# Neural-network predictions

Task: estimate the ML-r2SCAN meta-GGA result for Cs4KLiGa2F12 (R-3m).
Answer: T_D derived from the average phonon frequency 425 K

Task: estimate the ML-r2SCAN+U result for BaCo(SO4)2 (C2/m).
Answer: T_D derived from the average phonon frequency 910 K

Q: What does ML-r2SCAN+rVV10 give for tantalum oxytrifluoride (I4/m)?
A: The T_D derived from the average phonon frequency is 629 K.

Q: What does ML-r2SCAN+rVV10 give for Ag2 Hg1 I2 Se1 (Cmc2_1)?
A: The T_D derived from the average phonon frequency is 163 K.

Q: What does ML-r2SCAN+U give for Ca1 F6 Fe2 (P-31m)?
A: The T_D derived from the average phonon frequency is 482 K.

Task: estimate the ML-r2SCAN meta-GGA result for As2 Li1 O7 Tl1 (P2_1).
Answer: T_D derived from the average phonon frequency 743 K

Task: estimate the ML-r2SCAN+rVV10 result for Ge1 Mo3 Si5 (P-4m2).
Answer: T_D derived from the average phonon frequency 536 K

Q: What does ML-r2SCAN meta-GGA give for Be3 Cu4 O12 Se1 Si3 (P-43n)?
A: The T_D derived from the average phonon frequency is 923 K.

Q: What does ML-r2SCAN meta-GGA give for mercury indium selenide (Fd-3m)?
A: The T_D derived from the average phonon frequency is 230 K.

Task: estimate the ML-r2SCAN+rVV10 result for ordered Hf0.25Zr0.75As2S8 (Cm).
Answer: T_D derived from the average phonon frequency 437 K

Q: What does ML-r2SCAN meta-GGA give for O4 Se3 Y4 (Amm2)?
A: The T_D derived from the average phonon frequency is 481 K.

Task: estimate the ML-r2SCAN+U result for Fe2 Mg3 O10 Sn1 Ta1 (P1).
Answer: T_D derived from the average phonon frequency 704 K